Estimated by a model fitted to DFT

α-quartz GeO2 (space group P3121), Mn on Ge's site next to interstitial Co by ML-HSE06 (remark: shallow levels aren't counted) -> (3+/2+) charge transition level above the VBM 0.36 eV
diamond-cubic Ge (space group Fd-3m), interstitial Fe next to interstitial Mn by ML-predicted HSE06 (remark: shallow levels aren't counted) -> (2+/+) charge transition level above the VBM 0.19 eV
zinc blende ZnTe, Li_{Zn}–N_{Te} pair by estimated HSE06 (remark: shallow levels aren't counted) -> (-/2-) charge transition level above the VBM 0.04 eV
monoclinic ZrO2 (space group P21/c), Sr_{Zr}–V_{Zr} pair by ML-estimated HSE06 (remark: shallow levels aren't counted) -> (4-/6-) charge transition level above the VBM 2.79 eV